Estimates, from a fitted model

For each compound: ML-estimated Young's modulus [GPa]; ML-estimated shear modulus G [GPa]
La3Ge = 61 23.8
Pd2MoB4 = 290 114
FeAuPd = 140 50
K8YBe2As5 = 26 10.5
Zr5TiC6 (Fm-3m, cubic) = 410 170
ErB2Ni2Si = 220 84
Hf0.6Nb0.4C0.964 = 490 204
C7S6P4N3 = 17 7.0
Nb0.75V0.25B2 = 557 227
Zr3Si0.91Ge0.09C2 = 290 121
NiSrZn2 = 62 22.8
Cr6InSiC4 = 260 107
Mg2ZnB2 = 150 61
MgTl2Ge2 = 37 14.0
O0.94Sn0.06 = 24 9.3
Ga3As = 80 33.5
LaVAs3 = 120 47.0
IrC = 330 137
BaY4S7 = 90 33.8
Ti5In3 = 110 42.4
Rb4FeO3 = 29 10.9
Ti0.885V0.084Co0.028O0.0018 = 100 37.6
Ge2NiTb2 = 140 56
HfNbTaMnTiC5 = 430 181